According to ML-r2SCAN+rVV10, YSe2Cl2 (C2/m) has an estimated band gap in the presence of spin-orbit coupling of 0.7 eV.

At the ML-HSE06 level, triclinic C10H8N2O2Se2Sn (P-1, triclinic) shows an estimated band gap in the presence of spin-orbit coupling of 2.5 eV.

According to ML-HSE06, NbTePbS (P4/mmm) has an estimated band gap in the presence of spin-orbit coupling of 0.0 eV.

At the ML-r²SCAN level, tetragonal La2InPt3Sn4 (P-4m2, tetragonal) shows an estimated band gap in the presence of spin-orbit coupling of 0.0 eV.

At the ML-HSE06 level, Sn17H11N3O3 (P21) shows an estimated band gap in the presence of spin-orbit coupling of 1.3 eV.

At the ML-r²SCAN level, tetragonal Cu3Pt12Si (P4/mmm, tetragonal) shows an estimated band gap in the presence of spin-orbit coupling of 0.0 eV.

At the ML-HSE06 level, orthorhombic Ac4SiSn3PbO13 (Pnma, orthorhombic) shows an estimated band gap in the presence of spin-orbit coupling of 2.6 eV.

At the ML-r²SCAN level, TiYSnB (P63mc) shows an estimated band gap in the presence of spin-orbit coupling of 0.0 eV.